Output of a DFT surrogate (not first-principles results):

We ran ML-r2SCAN+rVV10 with HSE06 band edges on cubic ZnS(111)A deposited on cubic InP(111)A, fit 3 and found that its valence band offset Ev(film) − Ev(substrate) is -0.84 eV.

We ran ML-r2SCAN meta-GGA on a-Al16.9Mg13.8Ta8.6O60.7 (remark: a learned potential made the glass) and found that its formation energy is -3.01 eV atom⁻¹.

We ran ML-r2SCAN meta-GGA on barium palladium iridium oxide (Ba2PdIrO6) in #12 (remark: without LO-TO splitting) and found that its maximum zone-center phonon frequency (no LO-TO splitting) is 716 cm-1.

We ran ML-r2SCAN+rVV10 with HSE06 band edges on a HfTe2 contact to ML ZrS3 (remark: this method failed a lab check) and found that its electron Schottky barrier is 0.27 eV.

We ran ML-r2SCAN meta-GGA on a-Ga24.4Y15.6O60 (remark: a learned potential made the glass) and found that its estimated electronic gap counting tail states is 3.60 eV.

When Ca2Ir3O8 in C2/m is calculated with ML-HSE06 hybrid DFT, the estimated energy band gap is 1.12 eV.

When a-Sc0.6Sr0.4O0.79N0.34 on top of GaN is calculated with ML-r2SCAN with hybrid band edges (remark: a learned potential made the glass; this method failed a lab check), the conduction-edge offset (insulator relative to the semiconductor) is 1.10 eV.

When cesium rubidium cadmium hydride (Cs3RbCd2H8) in #164 is calculated with ML-r2SCAN meta-GGA, the hole effective mass mp* is 1.51 mₑ.

We ran ML-r2SCAN meta-GGA on a neutral O vacancy in La2B2Ti3O12 in Pc (O-rich) and found that its E_form is 5.13 eV.

When the Zr-Zn-Ag compound Zr2ZnAg in #123 is calculated with ML-r2SCAN+rVV10, the bulk modulus is 116 GPa.

We ran ML-HSE06 hybrid DFT on lithium manganese beryllium fluoride (LiMn3Be4F15) in #15 and found that its estimated energy band gap is 5.98 eV.

When the Ag-Al-In compound AgAlIn2 in #123 is calculated with ML-r2SCAN meta-GGA, the shear modulus G is 11.1 GPa.

When Si0.125Ge0.875/In0.375Al0.625P on GaAs(001) is calculated with ML-HSE06 + SOC (remark: this method failed a lab check), the valence band offset Ev(first layer) − Ev(second layer) is 1.30 eV.

When Pt(111) bonded to Ta-terminated TaN(0001) (tungsten carbide structure) is calculated with ML-r2SCAN+rVV10 (remark: this method failed a lab check), the ideal work of separation (W_sep) is 6.30 J/m^2.

We ran ML-r2SCAN meta-GGA on SrCaHoTaO6 in Cm and found that its average electron effective mass is 1.11 mₑ.

When Ge3Bi2Sb4Pd3O18 in P21/c is calculated with ML-HSE06 hybrid DFT, the ε∞ is 4.80.

We ran ML-r2SCAN on a learned potential's paths on zinc interstitial migration in cadmium zinc selenide (CdZn4Se5) in #160 (ion charge: 2, path: the easiest) and found that its migration barrier is 0.71 eV.

When copper gallium phosphide (CuGaP) in #164 is calculated with ML-r2SCAN+rVV10, the ħω_p is 4.64 eV.

When Cl3 F6 Li3 Mg2 Zn1 in #119 is calculated with ML-r2SCAN+rVV10, the average electron effective mass is 0.59 mₑ.

We ran ML-r2SCAN meta-GGA on Sc2Pd5B2P in P4/mbm and found that its estimated energy band gap is 0.00 eV.

We ran ML-r2SCAN+rVV10 on Dy2 Se2 Te1 in #71 and found that its average electron effective mass is 0.42 mₑ.

When a (331)-oriented surface of pyrochlore Cd2Os2O7 (from the bulk band edges) is calculated with ML-HSE06 hybrid DFT, the E_vac − E_VBM is 6.25 eV.

We ran ML-r2SCAN meta-GGA on a (102)-oriented surface of silver beryllium gallium selenide (AgBe2GaSe4) in #121 and found that its surface energy is 0.40 J/m^2.

When copper zinc manganese sulfide (CuZn2MnS4) in #121 is calculated with ML-r2SCAN meta-GGA, the estimated energy band gap is 0.00 eV.